Estimated by a model fitted to DFT

ML-estimated HSE06 predicts that O on Zr's site next to interstitial F in m-ZrO2 has a stabilization energy of the pair in O_Zr(+1) + F_i(-1) → O_Zr–F_i(0) of 1.35 eV.
estimated HSE06 predicts that a Ga atom at an interstitial site paired with an extra, interstitial Li atom in wurtzite GaN has a stabilization energy of the pair in Ga_i(+3) + Li_i(+1) → Ga_i–Li_i(+4) of -1.02 eV.
estimated HSE06 gives the Ag_Al-C_O complex in rhombohedral LaAlO3 (space group R-3c) a binding energy (positive if they attract) (Ag_Al(-2) + C_O(+2) → Ag_Al–C_O(0)) of 1.78 eV.
surrogate HSE06 gives a complex of Ti on the Ge sublattice and C occupying one O site at nearest-neighbour separation in hexagonal GeO2 a pair binding energy at total charge +4 of 1.38 eV.
ML-estimated HSE06 predicts that a complex of an Al atom occupying a Ga site and Si on the As site in zinc-blende GaAs has a binding energy (positive if they attract) (Fermi level at mid-gap) of -0.1 eV.
surrogate HSE06 predicts that Al substituting for In as a nearest neighbour of a single Si atom replacing O in bixbyite In2O3 (space group Ia-3) has a binding energy with pair and constituents neutral of 0.64 eV.
ML-estimated HSE06 gives As at a Si site paired with Br substituting for Si in 4H-SiC a binding energy (positive if they attract) (between neutral defects) of 1.27 eV.
ML-HSE06 predicts that Sc on Y's site next to Si on Y's site in bixbyite Y2O3 has a complex binding energy, Sc_Y(-1) + Si_Y(-2) → Sc_Y–Si_Y(-3) of 0.15 eV.
surrogate HSE06 gives a nearest-neighbor pair of the arsenic vacancy and magnesium replacing a boron atom in zinc-blende BAs a binding energy with pair and constituents neutral of 3.13 eV.
surrogate HSE06 gives a Cl_i interstitial beside substitutional Nb on the Be sublattice in wurtzite BeO a binding energy of the complex formed via Nb_Be(+2) + Cl_i(+1) → Nb_Be–Cl_i(+3) of -1.11 eV.
ML-predicted HSE06 predicts that interstitial Co next to interstitial O in h-BN (space group P63/mmc) has a binding energy of the pair in charge state +2 of 0.93 eV.
estimated HSE06 predicts that the 1NN complex of the C_N substitutional defect with Ta at a site normally held by Si in β-Si3N4 has a complex binding energy with E_F at the valence band's top of -0.88 eV.
estimated HSE06 predicts that the 1NN complex of the Sb-on-Hf substitution with In on the Hf sublattice in HfZrO4 (space group Pc) (an ordered alloy) has an energy gain upon In_Hf(0) + Sb_Hf(+1) → In_Hf–Sb_Hf(+1) of 0.11 eV.
ML-estimated HSE06 gives the Sr_Hf substitutional defect paired with one Si atom in place of a host O atom at nearest-neighbour distance in monoclinic HfO2 (space group P21/c) a binding energy for Si_O(+1) + Sr_Hf(-2) → Si_O–Sr_Hf(-1) of 1.37 eV.
ML-estimated HSE06 predicts that substitutional Ag on the Ti sublattice paired with a Cr atom at an interstitial site in anatase (TiO2) has a binding energy (positive if they attract) (Ag_Ti(-1) + Cr_i(+4) → Ag_Ti–Cr_i(+3)) of 1.62 eV.
surrogate HSE06 predicts that the N_F-Si_F pair in α-CaF2 has a binding energy of the pair in charge state -2 of 1.49 eV.